# Surrogate-model predictions for real and hypothetical materials (not first-principles results)

When LaYO3 (I213) is calculated with ML-r2SCAN, the mean linear thermal expansion at 300 K is 7 ppm/K.
When InH10Se16N2F3 (R3c) is calculated with ML-r2SCAN+rVV10, the formation energy is -0.4 eV per atom.
When C18H16N2Fe2S2 (P-1) is calculated with ML-r2SCAN+rVV10, the formation energy is 0.0 eV per atom.
We ran ML-r2SCAN on a crystalline TaC/a-Al2O3 gate stack (remark: a learned potential made the glass; this method failed a lab check) and found that its effective work function is 3.8 eV.
We ran an ML model of a dielectric-dependent hybrid + spin-orbit coupling on a CaTiO3/KNbO3 heterostructure, (001) orientation, at the in-plane lattice constant of Ba0.5Pb0.5SnO3 (remark: this method failed a lab check) and found that its electron barrier from the first layer into the second is -0.7 eV.
When a Ge0.28125Si0.71875/Ga0.6875Al0.3125As heterostructure, (001) orientation, at the in-plane lattice constant of Ge is calculated with ML-HSE06 + spin-orbit coupling (remark: this method failed a lab check), the hole barrier from the first layer into the second is 0.3 eV.
We ran ML-r2SCAN+rVV10 on Sn5S4(SH)2 (P-3m1) and found that its formation energy is -0.3 eV per atom.
When bilayer Hg(OH)2(H2O) is calculated with ML-r2SCAN+rVV10 (remark: this method failed a lab check), the work of separation is 0.55 J/m².
We ran ML-r2SCAN+rVV10 with HSE06 band edges on Ta(110) deposited on KTaO3(110) (cubic perovskite structure) and found that its electron barrier is -0.4 eV.
We ran ML-r2SCAN+U on PbCrIO6 (P312) and found that its predicted band gap is 2.0 eV.
We ran ML-r2SCAN+rVV10 on Na6CaBr8 (Fm-3m) and found that its mean electron effective mass is 0.3 electron masses.
We ran ML-r2SCAN on an amorphous SiO2/HfO2 gate stack with 75% In–25% Ga oxide dipole layer (remark: a learned potential made the glass; this method failed a lab check; the HfO2 is largely crystalline) and found that its threshold shift is -0.11 V.
When SrAg2SiSe4 (I222) is calculated with ML-DD-r2SCANH with spin-orbit coupling, the predicted band gap is 1.3 eV.
When a neutral H vacancy in C13H17ClN2O3S (P-1) (H-rich) is calculated with ML-r2SCAN+rVV10, the formation energy is 1.7 eV.
We ran ML-r2SCAN+rVV10 on hexagonal HfB2(10-11) on cubic ZrRu(110) (remark: this method failed a lab check) and found that its work of separation is 4.2 J/m².
We ran ML-HSE06 on the (201) surface plane of CaFe2F8 (C2) (from the bulk band edges) and found that its ionization potential is 10.8 eV.